At the ML-r²SCAN level, Sr2Ir3AuBi4 in P-4m2 shows an imaginary dielectric function ε2 (interband only) at 5 eV of 8.21. According to ML-r2SCAN+rVV10, Ba2YbBi2 in Ibam has a C12 of 20 GPa. According to ML-HSE06, the molybdenum self-interstitial in wurtzite-derived Zn3MoN4 (remark: further charges may be stable) has a (0/-) thermodynamic transition level below the conduction band edge of 0.63 eV. At the ML-r²SCAN level, lithium rubidium mercury fluoride (LiRbHgF6) in P3m1, #156 shows an estimated fundamental gap including spin–orbit effects of 1.05 eV. At the ML-r2SCAN+U level, PbTiO2 in I-4m2 shows a ρ × λ (best axis) of 14.8 ×10⁻¹⁶ Ω m². According to ML-r2SCAN+U shifted to the HSE06 gap, cesium gallium cobalt oxide (CsGaCo4O8) in Fd-3m, #227 has a direct absorption coefficient at 589 nm of 0.0 per μm. According to ML-r2SCAN+U shifted to the HSE06 gap, CuMoO4 in P21/c has a direct absorption onset at α = 1 μm⁻¹ of 3.78 eV. At the ML-r2SCAN + spin-orbit coupling level, cesium rubidium calcium bromide (Cs2RbCa2Br7) in Ama2, #40 shows a k-linear spin-splitting coefficient of the valence band of 0.0944 eV Å.